ML estimates for possibly hypothetical materials:

- Pd12Zr7DyC6O6 (P1): ML-DFT-r2SCAN bulk modulus 178 GPa
- In2V2O7 (indium vanadium oxide) (Pnma): ML-r2SCAN+U+rVV10 bulk modulus 181 GPa
- intermetallic Eu3Zr3ScCu (P1): ML-DFT-r2SCAN bulk modulus 40 GPa
- intermetallic Sc8IrGa3 (P63mc): ML-DFT-r2SCAN bulk modulus 81 GPa
- Ag6CaSr2C6O18 (Cm): ML-DFT-r2SCAN bulk modulus 67 GPa
- TaZnSbO6 (P21212): ML-DFT-r2SCAN bulk modulus 173 GPa
- intermetallic RhMg (P-6m2): ML-DFT-r2SCAN bulk modulus 132 GPa
- YbY2HfSe6 (ytterbium yttrium hafnium selenide) (R3): ML-DFT-r2SCAN bulk modulus 59 GPa